# A fitted model's guesses for materials that may not exist (not calculations)

| Crystal | Symmetry | System | Functional | Remark | Result |
|---|---|---|---|---|---|
| AgBa3Se2 | I4/mmm | (001) surface | ML-r²SCAN | - | work function 2.2 eV |
| Pu₄Mn₂Ag₃Te₄S₈ | Fd-3m | - | ML-HSE06 with spin-orbit coupling | - | predicted bandgap energy 0.0 eV |
| MnFeH₂ | P-6m2 | - | ML-r²SCAN | - | intrinsic resistivity at 300 K 27 μΩ·cm |
| Ba₇Ti₃SeOF₂₂ | P-1 | - | ML-r2SCAN+U | without LO-TO splitting | top zone-centre optical mode 777 cm⁻¹ |